Surrogate-model predictions

According to surrogate HSE, a defect pair of a Fe substitutional on Hf and a Cu substitutional on Hf in zircon-type HfSiO4 (remark: shallow levels aren't counted) has a transition level above valence band (+1/0) of 0.61 eV.
At the ML-predicted r²SCAN level, Cd hopping between interstitial positions in 4H-SiC (q = +2) shows a migration barrier of 1.49 eV.
At the ML-estimated HSE level, a defect pair of an In substitutional on Sn and a Ca substitutional on Sn in rutile SnO2 [P4_2/mnm] (remark: shallow levels aren't counted) shows a transition level above valence band (-2/-3) of 1.96 eV.
According to surrogate HSE, a defect pair of interstitial N and a C substitutional on N in gallium nitride (GaN) has a binding energy (positive if they attract) (between neutral defects) of 2.59 eV.
At the ML-HSE level, interstitial Co next to interstitial O in HfO2 [Pca21] shows a binding energy (positive if they attract) (Co_i(+1) + O_i(-2) → Co_i–O_i(-1)) of 0.69 eV.
At the ML-predicted HSE level, a defect pair of O at an interstitial site and a Sn substitutional in diamond (C) (remark: shallow levels aren't counted) shows a transition level below conduction band (+1/0) of 4.81 eV.
At the surrogate HSE level, a defect pair of F at an interstitial site and a Mg substitutional on Zr in tetragonal ZrSiO4 [I4_1/amd] (remark: shallow levels aren't counted) shows a transition level above valence band (-2/-3) of 2.74 eV.
According to ML-HSE, a defect pair of the O vacancy and a La substitutional on Ga in monoclinic indium gallium zinc oxide (InGaZnO4) [P2/m] (an ordered alloy) (remark: shallow levels aren't counted) has a transition level above valence band (+2/0) of 2.65 eV.
At the surrogate HSE level, interstitial Cr next to interstitial H in hexagonal La2O3 [P-3m1] shows a binding energy (positive if they attract) (between neutral defects) of 2.57 eV.
At the ML-predicted r²SCAN level, Ge hopping between interstitial positions in bixbyite Sc2O3 (q = +2) shows a migration barrier of 1.46 eV.
According to ML-predicted r²SCAN, Cr migration by the vacancy mechanism in Co [P63/mmc] (hcp, on Co's site, paired with a vacancy of Co) has a migration barrier of 0.77 eV.
According to estimated HSE, a defect pair of a Si substitutional on Al and a Mn substitutional on Al in aluminum nitride (AlN) has a binding energy (positive if they attract) (Mn_Al(0) + Si_Al(+1) → Mn_Al–Si_Al(+1)) of 0.13 eV.